Machine-learning estimates, not calculations

With ML-r2SCAN+rVV10, we obtain for LaSn3 (110) on Ta2Ni (101) an ideal work of separation (W_sep) of 3.2 J/m2.
Calculations on Mo2N (101) (anti-anatase structure) with a CuAu (101) overlayer with ML-r2SCAN+rVV10 (remark: this method has passed no lab check, and failed one on pairs that react) yield a separation work of 2.7 J/m2.
Calculations on TmAu (110) on TiH2 (101) with ML-r2SCAN+rVV10 yield an ideal work of separation (W_sep) of 1.9 J/m2.
With ML-r2SCAN+rVV10, we obtain for Fm-3m Ar(100) on P-1 HfZrO4(101) [baddeleyite (-101)] an ideal work of separation (W_sep) of 0.2 J/m2.
With ML-r2SCAN+rVV10, we obtain for MgPd (111) on Pt (100) an ideal work of separation (W_sep) of 3.7 J/m2.
With ML-r2SCAN+rVV10, we obtain for Im-3m Cr(110) on P-3m1 Ba3MgNb2O9(01-11) (remark: this method failed a lab check: work of separation) an ideal work of separation (W_sep) of 2.2 J/m2.
With ML-r2SCAN+rVV10, we obtain for Pm-3n Mo3Ge(111) on I-42d MgSiAs2(100) (remark: this method failed a lab check: work of separation) an ideal work of separation (W_sep) of 3.1 J/m2.
With ML-r2SCAN+rVV10, we obtain for C2 Ni5Ge3(110) on P4/mmm TiAlN2(001) [rock salt (100)] an ideal work of separation (W_sep) of 2.6 J/m2.